These calculated values have been blurred a little, so none is exact

According to approximate HSE06, a defect pair of substitutional indium and substitutional phosphorus (In_Si–P_Si) in diamond cubic Si has a complex binding energy (positive if bound) for (In_Si–P_Si)[0] formed from In_Si[-1] + P_Si[+1] of 0.77 eV.
According to approximate r2SCAN, migration of the sodium interstitial in zinc-blende BN (q=+1) has a 3D migration barrier of 1.24 eV.
At the approximate HSE06 level, a defect pair of a vacancy on the gallium sublattice and a vacancy on the oxygen sublattice (V_Ga–V_O) in InGaZnO4 (P2/m) (an ordered alloy) (remark: the host may rearrange around v_Ga–v_O(+2); a lower state of v_Ga–v_O(+2) may be missing; the host may rearrange around v_Ga(0); v_Ga can rearrange into a lower defect) shows a complex binding energy (positive if bound) for (V_Ga–V_O)[+2] formed from V_Ga[0] + V_O[+2] of 0.86 eV.
According to approximate HSE06, a nitrogen-for-oxygen substitution (N_O) in α-Al2O3 (R-3c) (remark: N_O(+4) may not be converged) has a (+4/+3) charge transition level above the VBM of -0.05 eV.
According to approximate HSE06, a lanthanum-for-zirconium substitution (La_Zr) in monoclinic ZrO2 (P2_1/c) (remark: the host may rearrange around La_Zr(+1)) has a (+1/0) charge transition level below the CBM of 4.34 eV.
According to approximate HSE06, Fe on Ga's site next to a vacancy of Ga in wurtzite GaN (P63mc) has a complex binding energy (positive if bound) for (Fe_Ga–V_Ga)[-1] formed from Fe_Ga[0] + V_Ga[-1] of -0.27 eV.
According to approximate HSE06, As on C's site next to As on C's site in C (Fd-3m) (remark: As_C–As_C(0) has rearranged away from the named sites; the host may rearrange around As_C–As_C(0); As_C–As_C(0) may not be converged) has a complex binding energy (positive if bound) for (As_C–As_C)[0] formed from As_C[0] + As_C[0] of 0.51 eV.
At the approximate HSE06 level, a defect pair of an aluminum-for-hafnium substitution and a tantalum-for-hafnium substitution (Al_Hf–Ta_Hf) in o-HfO2 (Pca2_1) (remark: some electrons of Al_Hf–Ta_Hf(-6) may be the host's own; Al_Hf–Ta_Hf(-6) may not be converged; some electrons of Ta_Hf(-5) may be the host's own; Ta_Hf(-5) may not be converged) shows a complex binding energy (positive if bound) for (Al_Hf–Ta_Hf)[-6] formed from Al_Hf[-1] + Ta_Hf[-5] of -0.72 eV.